Estimates from a network trained on simulations for materials that may not exist (not simulated directly):

With ML-DFT-r2SCAN, we obtain for CsMgAs (P4/nmm) an electronic permittivity by r2SCAN of 6.19.
Calculations on Ca<sub>2</sub>NiN<sub>2</sub> (I4/mmm) with ML-DFT-HSE06 yield an electronic permittivity of 5.76.
Calculations on Nd<sub>2</sub>MgPtO<sub>6</sub> (P2<sub>1</sub>/c) with ML-DFT-r2SCAN yield an electronic permittivity of 5.01.
With ML-r²SCAN and r²SCAN+rVV10, we obtain for SrMnGe<sub>2</sub>S<sub>6</sub> (C2/c) an electronic permittivity of 5.96.
Calculations on RaZr<sub>2</sub>TiO<sub>6</sub> (P2<sub>1</sub>/c) with ML-PBEsol+U yield an electronic permittivity of 6.34.
Calculations on NaTaN<sub>2</sub> (I-42d) with ML-DFT-HSE06 yield an electronic permittivity of 4.84.
With ML-DFT-r2SCAN, we obtain for GePb2O6 (C2) an electronic permittivity of 5.62.
With ML-DFT-r2SCAN, we obtain for FeBiO<sub>3</sub> (P4/nmm) an electronic permittivity by r2SCAN of 6.83.